Approximate values from a learned model for materials that may not exist (not first-principles results).

ML-r2SCAN+U run on Co1 Fe1 O8 Pb1 Pu1 (Cc) finished: estimated lowest direct bandgap = 0.8 eV